Machine-learning estimates, not calculations

| Formula | Method | Remark | W_sep [J m-2] |
|---|---|---|---|
| Pnma TiSi(001) on P63/mmc GaS(0001) | estimated r2SCAN+rVV10 | this method failed a lab check: work of separation | 0.76 |
| P42/ncm AuBr(001) on Pm-3m SrZrO3(100) | estimated r2SCAN+rVV10 | - | 0.34 |
| I4/mmm Bi2O2Se(112) on P-421m BaS3(100) | estimated r2SCAN+rVV10 | - | 0.44 |
| rhombohedral KDyS2(10-14) on cubic BaSnO3(100) | estimated r2SCAN+rVV10 | - | 1.82 |
| CoAl(110) on top of MnP-type NiSi(011) | estimated r2SCAN+rVV10 | this method has passed no lab check, and failed one on pairs that react | 3.58 |
| Pm-3m CuAu3(100) on F-43m AlP(110) | estimated r2SCAN+rVV10 | this method failed a lab check: work of separation | 1.81 |
| tetragonal TiAl(110) on FeB-type TiB(001) | estimated r2SCAN+rVV10 | - | 3.55 |
| tetragonal BaHfN2(001) on tetragonal Cu2S(100) | estimated r2SCAN+rVV10 | - | 0.63 |
| Pm-3m TiIr3(111) on P6/mmm AlB2(0001) | estimated r2SCAN+rVV10 | - | 4.81 |
| hexagonal AlN(0001)A on t-ZrO2(101) | estimated r2SCAN+rVV10 | - | 2.62 |
| 1T-PtTe2(0001) on γ-Ni(110) | estimated r2SCAN+rVV10 | - | 2.36 |
| orthorhombic SrGa2Te4(010) on β-Zr2N2S(0001) | estimated r2SCAN+rVV10 | - | 0.44 |
| Cr(110) on MgB-ended MgB2(10−14) (aluminium diboride structure) | estimated r2SCAN+rVV10 | this method has passed no lab check, and failed one on pairs that react | 3.18 |
| cubic TaN(100) on tetragonal LaOBr(001) | estimated r2SCAN+rVV10 | this method failed a lab check: work of separation | 0.47 |
| tetragonal TaP(001) on tetragonal FePt(001) | estimated r2SCAN+rVV10 | - | 4.84 |
| Ibam Ti6Ge5(010) on Fd-3m LaNi2(100) | estimated r2SCAN+rVV10 | - | 2.78 |